B5NaO9Pb (space group P2_1/c), H_i, at the defect's most favorable μ limit by ML-r2SCAN with HSE06 band edges (remark: further charges may be stable) → formation energy ΔE_f with the Fermi level at the center of the bandgap 1.21 eV